Rough figures, taken from calculations and perturbed at random

crystal & case & functional & remark & binding energy of the complex for C_O⁺⁶ + Nb_Hf⁺¹ -> (C_O–Nb_Hf)⁺⁷ (energy released on pairing) [eV] \\
\hline
monoclinic hafnium oxide & carbon–niobium complex (C_O–Nb_Hf) & approximate hybrid DFT (HSE06) & C_O–Nb_Hf(+7) may not be converged; the host may rearrange around C_O(+6); C_O(+6) may not be converged & -1.18 \\